Approximate values: calculated results with some random noise added.

Note that the approximate HSE06 complex binding energy for EF = Ev + Eg/2 (isolated defects minus complex) for F on O's site next to Hf on Al's site in θ-Al2O3 (C2/m) is about -0.90 eV.
Entry for Si on Ge's site next to a vacancy of Ge in diamond-cubic Ge (Fd-3m): approximate r2SCAN complex binding energy for Si_Ge[0] + V_Ge[3-] -> (Si_Ge–V_Ge)[3-] (isolated defects minus complex) = -0.05 eV.
The value we adopt for the approximate HSE06 complex binding energy for EF = Ev + Eg/2 (isolated defects minus complex) of Mg on In's site next to W on In's site in bixbyite In2O3 (Ia-3) is 1.28 eV.
In the approximate r2SCAN description of Mg on Ga's site next to a vacancy of As in zinc-blende GaAs (F-43m) (remark: v_As can rearrange into a lower defect), the complex binding energy for Mg_Ga[-] + V_As[3+] -> (Mg_Ga–V_As)[2+] (isolated defects minus complex) is about 1.39 eV.
The approximate PBE0 value of the complex binding energy for B_Be[-] + V_Be[2-] -> (B_Be–V_Be)[3-] (isolated defects minus complex) for a Be vacancy adjacent to B on the Be site (VBe–BBe) in α-beryllium oxide is -0.30 eV.
